ML-r²SCAN+rVV10 gives the (100) surface of Cs2PtAsS4 in Fddd a surface energy σ of 0.20 J/m^2. ML-r2SCAN gives LaBi$_{2}$S$_{4}$ in Cmcm, orthorhombic an E$_{form}$ of -1.06 eV atom⁻¹.